Crystal & Space group & System & Functional & Remark & Result \\
\hline
Ni$_3$Au$_4$ & I4/mmm & - & ML-DFT-r2SCAN & - & states at Fermi level with spin-orbit coupling 0.76 per eV per atom \\
Ti$_4$Nb$_2$Zn$_2$GaC$_3$ & P3m1 & - & ML-DFT-r2SCAN & - & reflectance (633 nm) 49.3 % \\
Nb6SiPtF4 & P63/mmc & - & ML-DFT-r2SCAN & - & highest plasma frequency 3.02 eV \\
NpCdPb2O2F4 & P3 & - & ML-r2SCAN+U & - & lead of parallel spins over the best other order -2 meV per magnetic atom \\
Bi2ZnO4 & I-42d & - & ML-DFT-r2SCAN & - & hole mass (along c) 5.0 m_e \\
Y$_6$MgNb$_5$ & P-3m1 & - & ML-DFT-r2SCAN & - & interband ε2 (0.5 eV) 89 \\
Ca$_{11}$VP$_9$ & Iba2 & (100) face, from the bulk band edges & ML-r2SCAN+rVV10 & - & electron affinity 2.31 eV \\
a-Y$_2$O$_3$–ZrO$_2$–Nb$_2$O$_5$ (33.1 mol% Y$_2$O$_3$, 56.1 mol% ZrO$_2$, 10.8 mol% Nb$_2$O$_5$) & - & - & ML-r2SCAN+rVV10 & a learned potential made the glass & mean coordination of the cations 6.47 \\
Ga$_2$Pd$_3$In & Cmmm & - & ML-DFT-r2SCAN & - & rms Fermi velocity 9.5 ×10⁵ m/s \\
tetragonal Bi$_2$OS$_2$(001)/defect chalcopyrite ZnAl$_2$Se$_4$(100) heterointerface & - & - & ML-r2SCAN+rVV10 with HSE06 band edges & - & conduction offset (film less substrate) -0.63 eV \\
Th2Pd3Al5 & Ibam & - & ML-DFT-r2SCAN & - & reflectance (633 nm) 52.4 % \\
Ti3Pd3Sb4 & I-43d & - & ML-DFT-r2SCAN & - & density 8.03 g/cm³ \\